Neural-network predictions (not first-principles results).

Formula; Method; Unrelaxed work of separation [J/m²]
Ti₂CCl₂/1L-MoSi₂N₄; ML-r²SCAN+rVV10; 0.29
PtTe/1L-MoSi₂N₄; ML-r²SCAN+rVV10; 0.30
monolayer h-BN on TiTe2; ML-r²SCAN+rVV10; 0.25
MoSi₂(110)/1L-α-In₂Se₃ (tetrahedral In down); ML-r²SCAN+rVV10; 1.41